ML-r²SCAN predicts that Mg₃NiTi₂ (P6₃/mmc, #194) has a width of hyperbolic range of 0.000 eV.